# Estimates from a network trained on simulations for real and hypothetical materials (not calculations)

Pd<sub>4</sub>Cu<sub>2</sub>Ag [No. 166] by ML-DFT-r2SCAN -> shear modulus 51 GPa
FeCu on an amorphous HfO<sub>2</sub> substrate by ML-DFT-r2SCAN (remark: a learned potential made the glass) -> unrelaxed work of separation 1.4 J/m²
KNdSe<sub>2</sub> [No. 166], T = 300 K by ML-r2SCAN+rVV10 -> isotopically pure lattice thermal conductivity 4 W/(m K)
Ca<sub>3</sub>Pd<sub>4</sub>Si<sub>4</sub> [No. 71] by ML-DFT-PBEsol -> predicted band gap 0.0 eV